amorphous Al86Hf14 oxynitride with 49% N was studied in ML-r2SCAN+rVV10 (remark: a learned potential made the glass), where its volumetric mass density equals 4.37 g cm⁻³. the cubic cadmium fluoride (111)/cubic thallium hexachloroplatinate (111) interface was studied in ML-r2SCAN+rVV10 with HSE06 band edges, where its barrier height for holes going from CdF₂ to Tl₂PtCl₆ equals -2.01 eV. a film of magnesium on O-terminated diamond(110) was studied in ML-r²SCAN, where its specific interfacial energy equals -2.46 J m⁻². magnesium in silver at 700 K was studied in ML-r²SCAN, where its GB segregation free energy equals -0.13 eV. Within ML-r2SCAN+U, monoclinic Lu₈Cu₄Mn₃NiO₂₀ (Pm) is found to have a bulk modulus B of 147 GPa. The (0001) surface of BaCd2P2 (P-3m1) was studied in ML-r²SCAN, where its ionization potential (IP) equals 4.37 eV. monoclinic Ca₃HfZr₂Sb₂As₄O₂₄ (C2/m) was studied in ML-r²SCAN, where its CBM effective mass equals 0.65 m0. Within ML-r²SCAN, the (011̄3) face of trigonal ZnHf₆N₄ (P3̄m1) is found to have an E_surf of 1.84 J m⁻². trigonal Ba₃TaPd₆Pt₂ (P321) was studied in ML-r²SCAN, where its bulk modulus B equals 87 GPa. amorphous SiO2/HfO2 with an oxide layer of 75% Ge and 25% Sc was studied in ML-r²SCAN (remark: a learned potential made the glass; this method failed a lab check; the HfO2 is largely crystalline), where its change in threshold voltage equals -0.074 V. A neutral Mg vacancy (V_{Mg}) in hexagonal Y₃Mg₇Si (P6₃/mmc) (magnesium-rich environment) was studied in ML-r²SCAN, where its formation energy E_f equals 0.99 eV. orthorhombic Mg₅NiPd₆ (Immm) was studied in ML-r²SCAN, where its rigidity modulus equals 43.6 GPa. Within ML-r²SCAN, TiRh on amorphous ZrO2 (remark: a learned potential made the glass; this method failed a lab check) is found to have an effective work function of the metal on the dielectric of 3.93 eV. A neutral Lu vacancy (V_{Lu}) in orthorhombic LuGaO₃ (Pnma) (lutetium-rich environment) was studied in ML-r²SCAN, where its formation energy E_f equals 14.24 eV. Within ML-r²SCAN, orthorhombic LaMgAl₂In₄Ni (Pmmm) is found to have an enthalpy of formation of -0.33 eV per atom. Within ML-r²SCAN, triclinic Na₄BaSi₃O₉ (P1) is found to have an εs of 7.6. cubic Fr₄LiMn₃H₁₂ (Im3̄m) was studied in ML-r²SCAN, where its enthalpy of formation equals -0.16 eV per atom. A neutral Zn vacancy (V_{Zn}) in tetragonal YZn₃Al₂ (P4/mmm) (zinc-rich environment) was studied in ML-r²SCAN, where its formation energy E_f equals 0.58 eV. orthorhombic CsFeAs (Pba2) was studied in ML-r2SCAN+rVV10, where its r2SCAN-BTE orientationally averaged lattice thermal conductivity at room temperature in the isotopically pure limit equals 1.63 W m-1 K-1. Co(0001) on Ti-ended Ti2SnC(0001) (211 MAX structure) was studied in ML-r2SCAN+rVV10 (remark: this method failed a lab check), where its W_sep equals 4.94 J m⁻². Within ML-r²SCAN, a film of tungsten carbide on beryllium telluride (001) is found to have a specific interfacial energy of 2.83 J m⁻². Within ML-r2SCAN+rVV10, the gold(100)–monolayer antimonene interface is found to have an unrelaxed separation energy per unit area of 1.07 J m⁻². Within ML-HSE06, F on Se's site in SiSeS (P21/c) (remark: further charges may be stable) is found to have a trap level Et − Ev (+1/0) of 1.63 eV. A neutral Al vacancy in NbAl2C3 (P21/c) (Al-rich) was studied in ML-r²SCAN, where its formation energy E_f equals 2.68 eV. rhombohedral V₅S₆ (R3̄m) was studied in ML-r²SCAN, where its electron-phonon resistivity at 300 K equals 133 uOhm cm. hexagonal Ti₅Ga (P6̄2m) was studied in ML-r²SCAN, where its rigidity modulus equals 58 GPa. Within ML-r²SCAN, the interface between Be₃Sc and a-HfO₂ (remark: a learned potential made the glass; this method failed a lab check) is found to have an effective work function of the metal on the dielectric of 3.39 eV. Within ML-r²SCAN, the (101̄0) face of hexagonal Ca₅GeP₂ (P6₃/mmc) is found to have a fluorine adsorption energy calculated with the r²SCAN functional of -2.87 eV. Within ML-r²SCAN, orthorhombic Sr₂Y₇Sn₂Se₄S₃ (Pmmn) is found to have a bulk modulus B of 69 GPa. Within ML-r2SCAN+rVV10, SnGeAl (Pbam) is found to have a bulk modulus B of 57 GPa. Li migration by the vacancy mechanism in Fr2LiI3 (P-3m1) (charge: 1, path: the easiest) was studied in ML-r2SCAN+rVV10 on a learned potential's paths, where its migration barrier Em equals 0.50 eV. Within ML-G0W0 with spin-orbit coupling, tetragonal PtIn₂S₄ (I4/m) is found to have a predicted band gap Eg of 2.21 eV.